Formula; Symmetry; Theory; Hole mass parallel to the c-axis [m0]
S15Se3Sr18Te; #12; ML-r²SCAN+rVV10; 1.30
Ca4HfAs4; P42/nmc; ML-r²SCAN+rVV10; 1.30
Ag2BeS4Sn; #165; ML-r2SCAN; 1.21
HITeTh; #1; ML-r²SCAN+rVV10; 2.44
La2Pd3S4Sr; #122; ML-r2SCAN; 1.69
Ba2O15Pt3Si2Sr3; #186; ML-r2SCAN; 3.6
BaH4Na2; #139; ML-r2SCAN; 1.48
MgPa2O6; Pnnm; ML-r2SCAN; 1.62
B12ClH12Tl3; #166; ML-r2SCAN; 1.68
ordered Na2LiAs0.5P0.5; #81; ML-r2SCAN; 2.91
Sr2Y2MnIn2Br14; P-31c; ML-r²SCAN+U+rVV10; 2.28
BaAl2WS7; P-3m1; ML-r²SCAN+rVV10; 3.2
O3VZn; #63; ML-r²SCAN+U; 8.2
Ag2GaLaS4; #23; ML-r2SCAN; 0.54
BaHfF6; R-3m; ML-r2SCAN; 4.8
AgMg2BSe4; I-42m; ML-r²SCAN+rVV10; 1.40
Li3Cr2NpS6; C2/m; ML-r²SCAN+rVV10; 7.0
AcSnRuO6; P-31c; ML-r2SCAN; 6.9
O8Ta2W; #63; ML-r2SCAN; 1.88
lithium telluride (Li2Te); #129; ML-r2SCAN; 1.91
K3P2Sc; #72; ML-r²SCAN+rVV10; 0.54
Tl4Ho3LuS8; P21/m; ML-r²SCAN+rVV10; 0.280
MoO8SiY2; #5; ML-r2SCAN; 3.7
cesium monoantimonide (CsSb); #19; ML-r²SCAN+rVV10; 2.86
Ba4NSbTe; #63; ML-r²SCAN+rVV10; 0.47
Rb2Mn3V3S7; Ibam; ML-r²SCAN+rVV10; 4.4
H3O7SYZn; #62; ML-r²SCAN+U; 6.0
AgLaSrTe3; #63; ML-r²SCAN+rVV10; 0.80
ordered SrTe0.2Se0.8; #7; ML-r²SCAN+rVV10; 1.13
CsFeGdSe3; #63; ML-r2SCAN; 3.9
BiCsLi2; #59; ML-r²SCAN+rVV10; 7.7
AuBr4Cs8I3; #2; ML-r²SCAN+rVV10; 5.8